Machine-learning estimates for possibly hypothetical materials

amorphous Ge76S19Sn5 oxide by ML-r2SCAN+rVV10 (remark: a learned potential made the glass) → material density 3.64 g/cm³